Estimates only: a machine-learned model predicted what each named method would give, and no value below is a calculation or measurement. Some random noise has been added.

In the case of Ag(001) on MgF2(100) (rutile type) with 9.5 atoms of H per square nanometre where the two meet (remark: not checked against measurements), the relaxed interfacial work of separation from surrogate r2SCAN is 0.03 J m⁻².
Question: For a film of TiN(001) on Hf-terminated SrHfO3(101) (orthorhombic perovskite type) with 6.0 atoms of H per square nanometre at the interface (remark: not checked against measurements), what is the work of adhesion (energy per area to part the interface into relaxed surfaces, leaving the impurity where the energy is lower) in surrogate r2SCAN? Answer: 1.3 J m⁻².
Surrogate HSE06 predicts the E_b (positive means attraction) for neutral defects for a defect pair of the Cl interstitial and the O interstitial in BN (F-43m, #216) to be 2.9 eV.
For Pd(111) in contact with Ti-terminated TiB2(0001) (aluminium diboride type) across an interface containing F at 5.4 atoms per nm² (remark: this method has passed no lab check, and failed one on pairs that react), the work of adhesion (energy per area to part the interface into relaxed surfaces, leaving the impurity where the energy is lower) at the surrogate r2SCAN+rVV10 level of theory is 2.5 J m⁻².
For NiSi(210) (MnP type) coated with Bi(0001), with 2.9 atoms/nm² of N at the boundary (remark: not checked against measurements), the work of separation after relaxation expected from surrogate r2SCAN is 0.8 J m⁻².
Note that the surrogate r2SCAN+rVV10 relaxed interfacial work of separation for an interface holding 4.5 atoms of Cl per square nanometre between CoAl(110) and WSi-terminated W5Si3(110) (W5Si3 type) (remark: this method has passed no lab check, and failed one on pairs that react) is 0.9 J m⁻².
For the Al3Sc(111)-on-TiSi(001) (FeB type) interface carrying B at a coverage of 0.65 ML (remark: not checked against measurements), the work of separation (relaxed, with the impurity staying on whichever surface gives the lower energy) at the surrogate r2SCAN level of theory is about 2.46 J m⁻².
Q: What is the surrogate HSE06 capture energy (drop in energy on adding one neutral interstitial to the neutral cluster) for interstitial vanadium attached to a vacancy whose nearest neighbours include two C in diamond-cubic germanium (Fd3̄m)? A: 5.2 eV.
When the TiN(001)/TaN(10-11) (ε-TaN structure) boundary decorated with 7.2 atoms/nm² of Cl (remark: this method has passed no lab check, and failed one on pairs that react) is treated with surrogate r2SCAN+rVV10, the relaxed work of adhesion is 0.91 J m⁻².
In surrogate r2SCAN, the energy of segregation (dopant at the optimal interface site minus dopant in the semiconductor) associated with P occupying one Si site at the Si(110) face beneath a layer of WB (relaxed from COD 9008954) (remark: an idealized interface) is -0.9 eV.
Result for the Mo(110)/TiN(110) (rock salt type) boundary decorated with O impurities at 1.4e15 cm⁻² (remark: not checked against measurements), surrogate r2SCAN level, relaxed work of separation (impurity left on the energetically preferred surface): 2.4 J m⁻².
What does surrogate r2SCAN give for the segregation energy (dopant energy at the best interface site minus that inside the semiconductor) of one Ru atom in an interstitial position at the plane of contact between LaRh3 and Si(111) (remark: an idealized interface)? about -3.1 eV.
For the Ca (fcc)/Si(110) interface with the P-on-Si substitution (remark: an idealized interface), surrogate r2SCAN gives the interface segregation energy (lowest-energy interface site minus semiconductor bulk site) as about -1.2 eV.
We report the surrogate HSE06 binding energy (> 0 is attractive) for neutral pair from neutral constituents for substitutional iron next to an interstitial zinc atom in Si as about 2.43 eV.
Surrogate r2SCAN segregation energy per dopant atom for a substitutional Be atom at the Si(110) face beneath a layer of Zr3Cu4Si2 (relaxed from COD 1539121) (remark: an idealized interface): -2.2 eV.
Going by surrogate HSE06, the binding energy (positive if they attract) (between neutral defects) for substitutional vanadium on the aluminum site next to substitutional silicon on the aluminum site in alpha-Al2O3 should be 1.0 eV.
With exchange and correlation described by surrogate HSE06, the total vacancy-dopant binding energy for a vacancy with one As and two Te on neighbouring lattice sites in Si (remark: all defects neutral) is 7.58 eV.
